Machine-learning estimates, not calculations

| Compound | Functional | Remark | Work of interfacial separation [J/m²] |
|---|---|---|---|
| Au(100)/SrCl2(111) | surrogate r2SCAN+rVV10 | this method failed a lab check: work of separation | 0.4 |
| WSi2(110)/PtSi(100) | surrogate r2SCAN+rVV10 | - | 3 |